{"formula": "monoclinic La2V3Ag2", "sg": "C2/m, #12", "xc": "ML-DFT (r2SCAN)", "ρ_calc [g/cm3]": 6.9}